Estimates, from a fitted model

# ML-estimated volume per atom [Å^3]; ML-estimated Young's modulus [GPa]; ML-estimated formation enthalpy per atom [eV/atom]
PO2: 13.53 43.7 -2.17
MnRhO3: 10.09 205 -1.48
NdTeCl: 27.2 75 -2.10
TeHIrO7 (Pbca): 12.69 84 -0.84
Cr2P2H12C4O7: 10.23 31.9 -0.90
Eu5Fe2B6: 16.72 118 -0.40
FeAs2F12: 13.67 22.2 -2.27
KNaMg2Ge4O10F2: 12.88 109 -2.44
Cs3CdPb2Br7I2: 39.0 19.9 -1.36
Ge0.85Ti0.15O2: 10.79 214 -2.12
Ir0.06Co1.94B: 8.95 283 -0.23
Eu2Al9V3O24: 11.05 193 -3.23
Ca4Re2NiO12: 11.58 168 -2.46
Ba2Zn7Cl18: 26.2 25.8 -1.78
Eu3Bi5O12: 16.22 93 -2.18
SmB4Os3: 11.99 312 -0.43
Na6TbB3O9: 12.07 75 -2.59
Ag6Te4S3O20: 14.14 37.3 -1.05
C9O7Se2Mo: 17.61 15.3 -0.37
Yb9Pb4: 31.6 51 -0.59
La2TbMg3: 29.7 51 -0.14
Li0.2Rb1.8NaCoF6: 14.61 56 -2.77
Ca4I6O: 33.8 26.3 -2.10
Ca2SiS4: 24.0 56 -1.80
BaSr2BiS6: 26.9 53 -1.51
K2SrS2: 30.4 39.8 -1.75
HoTeHO3: 14.14 79 -2.12
Ca0.48Cd0.52CO3 (R-3c, No. 167): 11.69 94 -2.01
FO2SeTl: 17.95 27.3 -1.18
K3InBr6: 34.3 16.1 -1.65
KLiGe4O9: 12.79 107 -2.08
Ba3VGa3Ge2O14: 14.57 112 -2.57